{"formula": "Ag2MnSnSe4", "sg": "I-4", "xc": "ML-r2SCAN, with HSE06's ε∞", "static k value": 10.1}
{"formula": "BaGa₂SnO₄", "sg": "P6₃/mmc, hexagonal", "xc": "ML-r2SCAN", "effective mass of electrons [m_0]": 0.41}
{"formula": "calcium magnesium nitride (CaMg₂N₂)", "sg": "P-3m1, trigonal", "case": "neutral Mg vacancy, Mg-rich", "xc": "ML-r2SCAN", "E_f [eV]": 4.24}
{"formula": "Ta₅B₆(010) (Cmmm)/CaGa₂As₂(10-14) (R-3m)", "xc": "ML-r2SCAN+rVV10", "remark": "this method failed a lab check", "work of separation [J/m^2]": 2.08}